These calculated values have been blurred a little, so none is exact

* monoclinic hafnium oxide in P2_1/c, complex of a vacant O site and a Nb-on-Hf substitution: approximate HSE06 hybrid DFT trap level Et − Ev (2+/1+) 3.23 eV
* α-quartz silica, complex of a K interstitial and a B-on-Si substitution: approximate HSE06 hybrid DFT (remark: the host may rearrange around B_Si–K_i(-2); some electrons of B_Si–K_i(-2) may be the host's own) trap level Et − Ev (0/2-) 7.25 eV
* α-alumina in R-3c, complex of a vacant Al site and a F-on-O substitution: approximate HSE06 hybrid DFT trap level Et − Ev (0/1-) 1.57 eV
* HZO in Pc, complex of a Mg-on-Hf substitution and a La-on-Hf substitution, alloy in an ordered configuration: approximate HSE06 hybrid DFT (remark: the host may rearrange around La_Hf–Mg_Hf(+1)) trap level Et − Ev (1+/0) 0.56 eV
* aluminum nitride, complex of a vacant N site and a Be-on-Al substitution: approximate HSE06 hybrid DFT trap level Et − Ev (1+/0) 1.87 eV
* wurtzite GaN in P63mc, Al on Ga's site next to F on N's site: approximate HSE06 hybrid DFT trap level Et − Ev (2+/0) 2.38 eV
* 4H-silicon carbide, complex of a S-on-C substitution and a Ge-on-Si substitution: approximate HSE06 hybrid DFT trap level Et − Ev (1+/0) 3.01 eV
* hafnium silicate in I4_1/amd, complex of a F-on-O substitution and an Al-on-Si substitution: approximate HSE06 hybrid DFT trap level Et − Ev (1+/0) 0.28 eV